Machine-learning estimates, not calculations

ML-r2SCAN+rVV10 gives I41/a ZrGeO4(001) on Fm-3m NaH(100) a work of separation of 0.73 J/m².
ML-r2SCAN+rVV10 gives Cu3NbSe4(100) (P-43m) grown on GaP(110) (F-43m) a work of separation of 0.62 J/m².
ML-r2SCAN+rVV10 gives Rh(111) on Ta2O5(111) (B-type pentoxide structure) (remark: this method failed a lab check: a work of adhesion's change between two substrates) a work of separation of 1.34 J/m².
ML-r2SCAN+rVV10 gives TaB2(0001) (P6/mmm) grown on AgGaSe2(103) (I-42d) (remark: this method failed a lab check: work of separation) a work of separation of 2.82 J/m².